# Learned estimates of DFT results for materials that may not exist

Q: What does ML-DFT-r2SCAN give for LiMg2AlS2Cl7 (P4nc) (remark: without LO-TO splitting)?
A: The highest phonon wavenumber at q = 0 (without LO–TO splitting) is 611 1/cm.

Q: What does ML-DFT-r2SCAN give for SrCaGaRuO6 (Pc) (at 300 K)?
A: The κL (isotopically pure) is 4 W/(m K).